ML estimates (not simulated directly)

LaPdGa3 (112) surface (#107) by ML-RPBE → E_ads(H) from RPBE -0.1 eV
SrCa3Hf4Ga2N10 (Fddd) by ML-HSE06 → predicted band gap Eg 1.7 eV
Er6GeSbTe3Se9 (R-3) by ML-r2SCAN and r2SCAN+rVV10 → static k value 27
Ca3SiO5 (I4/mcm), (112) surface, from the bulk band edges by ML-r2SCAN → E_vac − E_VBM 3.2 eV
Cs2GeTe3 (#12) by ML-r2SCAN+rVV10 → bulk elastic modulus 13 GPa
TiS2 (R3m), Ti vacancy by ML-HSE06 (remark: further charges may be stable) → acceptor ionization energy (−/0) 0.2 eV
Zr3MnN (Cmcm), (130) surface by ML-RPBE → E_ads(N) from RPBE -2.5 eV
a-HfO2 with a V3Zr overlayer by ML-r2SCAN (remark: a learned potential made the glass) → unrelaxed work of separation 3.7 J m-2